Estimated by a model fitted to DFT

{"compound": "monoclinic HfO2", "system": "Ta_Hf-Mo_Hf", "method": "estimated HSE06", "pairing energy (positive if bound) for Mo_Hf (q = 0) + Ta_Hf (q = +1) -> (Mo_Hf–Ta_Hf) (q = +1) [eV]": 0.04}
{"compound": "alpha-Al2O3", "space_group": "R-3c", "system": "Mn on Al's site next to interstitial Na", "method": "estimated HSE06", "pairing energy (positive if bound) for Mn_Al (q = -2) + Na_i (q = +1) -> (Mn_Al–Na_i) (q = -1) [eV]": 1.64}
{"compound": "4H-SiC", "space_group": "P63mc", "system": "Y on Si's site next to interstitial N", "method": "estimated HSE06", "pairing energy (positive if bound) for Y_Si (q = -1) + N_i (q = 0) -> (Y_Si–N_i) (q = -1) [eV]": 0.47}
{"compound": "monoclinic ZrO2", "space_group": "P21/c", "system": "C on O's site next to interstitial O", "method": "ML-estimated HSE06", "pairing energy (positive if bound) for C_O (q = +4) + O_i (q = 0) -> (C_O–O_i) (q = +4) [eV]": 4.41}
{"compound": "HfZrO4", "space_group": "Pc", "system": "Re on Hf's site next to interstitial N, an ordered alloy", "method": "ML-predicted HSE06", "pairing energy (positive if bound) for Re_Hf (q = -3) + N_i (q = -1) -> (Re_Hf–N_i) (q = -4) [eV]": 0.12}
{"compound": "GaN", "system": "Co_i-Re_Ga", "method": "ML-HSE06", "pairing energy (positive if bound) for neutral defects [eV]": 1.43}
{"compound": "alpha-quartz SiO2", "space_group": "P3_221, trigonal", "system": "C_i-Y_Si", "method": "ML-HSE06", "pairing energy (positive if bound) for Y_Si (q = 0) + C_i (q = +2) -> (Y_Si–C_i) (q = +2) [eV]": 1.86}
{"compound": "HfSiO4", "space_group": "I4_1/amd, tetragonal", "system": "V_Si-Y_Si", "method": "ML-predicted HSE06", "pairing energy (positive if bound) for Y_Si (q = -1) + V_Si (q = -3) -> (Y_Si–V_Si) (q = -4) [eV]": -0.03}